Machine-learning estimates, not calculations

At the estimated HSE06 level, P on the O sublattice and Y at a site normally held by Hf on neighbouring sites in ferroelectric orthorhombic HfO2 (remark: shallow levels aren't counted) shows a location of ε(+4/+2) above the valence band edge of 2.19 eV.
According to ML-predicted HSE06, a nearest-neighbor pair of a sodium atom at an interstitial site and a P_Si substitution in diamond cubic Si (Fd-3m) (remark: shallow levels aren't counted) has a transition level for +2/0 relative to the VBM of 0.84 eV.
According to ML-estimated HSE06, a nearest-neighbor pair of an extra, interstitial carbon atom and scandium substituting for gallium in wurtzite GaN (P63mc) (remark: shallow levels aren't counted) has a (0/-1) level measured from the valence band maximum of 2.79 eV.